In place of calculations or measurements, all entries below give a machine-learned model's estimate of what the named method would yield. Some random noise has been added.

Our ML-DFT-HSE06 estimate of the incremental interstitial binding energy for the Sc_i defect held at a monovacancy with three Al substituted in its first shell in diamond cubic Si (Fd-3m) (remark: all defects neutral) is about 2.18 eV.
The predicted E<sub>b</sub> (energy cost of separating the pair) for neutral defects for an O-site vacancy next to the B interstitial in antiferrodistortive strontium titanate, using ML-DFT-HSE06, is -0.20 eV.
[ML-DFT-HSE06] The E$_b$ (neutral defects, energy cost of separating the pair) for the Fe$_{\mathrm{i}}$-As$_{\mathrm{Ge}}$ complex in diamond-cubic Ge (Fd-3m) is about 0.50 eV.
Within the ML-r2SCAN+rVV10 approximation, the work of separation (relaxed, with the impurity staying on whichever surface gives the lower energy) for a film of Au(001) on Fe2P-structured Pd2Si(11-21) with sulfur at a coverage of 0.33 ML at the interface (remark: this method has passed no lab check, and failed one on pairs that react) takes the value 1.3 J/m2.
The segregation energy (dopant energy at the best interface site minus that inside the semiconductor) for the a-Ta0.9Nb0.1O2.5/Si(001) interface with substitutional arsenic (remark: an idealized interface; a learned potential made the glass), according to ML-DFT-r2SCAN, is -1.1 eV.
For the molybdenum interstitial at the junction of HfGe and Si(110) (remark: an idealized interface), we find the ML-DFT-r2SCAN segregation energy (final minus initial energy as the dopant leaves the semiconductor interior for the best interface site) to be -2.8 eV.
With the ML-DFT-HSE06 functional, the binding energy E_b for neutral pair from neutral constituents (energy released on pairing) for substitutional Mg paired with a F interstitial defect (Mg(Si)–F(i)) in Si (silicon) works out to 1.88 eV.
In ML-DFT-r2SCAN, the interface segregation energy (referenced to the dopant inside the semiconductor, negative if the best interface site attracts it) associated with the molybdenum interstitial at the interface that Si(111) forms with IrO2 (remark: an idealized interface) is about -2.59 eV.
This section concerns a single carbon interstitial in the interfacial region of a-AlLaO3/Ge(001) (remark: an idealized interface; a learned potential made the glass), whose dopant segregation energy (best interface site relative to the semiconductor interior, negative if the interface is preferred) in ML-DFT-r2SCAN is -0.9 eV.
For one zirconium atom in an interstitial position at the interface of Ge(001) with an overlayer of VNi2 (relaxed from COD 1523674) (remark: an idealized interface), ML-DFT-r2SCAN gives the solute segregation energy (energy with the dopant at its preferred interface site less that with it in the semiconductor) as about -2.38 eV.
According to ML-DFT-r2SCAN, the relaxed separation work for Au(111) on wolframite-structured MgWO4(010) with 11.6 atoms of phosphorus per square nanometre between them (remark: not checked against measurements) equals 0.07 J/m2.
Within the ML-DFT-HSE06 approximation, the binding energy (positive if they attract) (between neutral defects) for the scandium-yttrium pair (Scᵢ–Y_{In}) in zinc blende InP (F4̄3m) takes the value about 0.6 eV.
Question: For Be(0001) on rhombohedral MoB2-structured MoB2(10-14) with 0.44 ML of manganese where the two meet (remark: this method has passed no lab check, and failed one on pairs that react), what is the relaxed work of adhesion in ML-r2SCAN+rVV10? Answer: 5.04 J/m2.
Q: What is the ML-DFT-r2SCAN interfacial work of separation for Rh(001)/zircon-structured ZrSiO4(101) with 3.4 zirconium atoms per square nanometre between film and substrate (remark: not checked against measurements)? A: 2.9 J/m2.
In the case of interstitial Cr next to interstitial Mo in anatase TiO2 (I41/amd), the binding energy (positive if they attract) (between neutral defects) from ML-DFT-HSE06 is about 0.9 eV.
The short answer is that the ML-DFT-r2SCAN segregation energy (negative when the best interface site is more stable than a site inside the semiconductor) for interstitial aluminum in the interfacial region of Ta5Si3/SiGe(001) (remark: an idealized interface) is -3.1 eV.
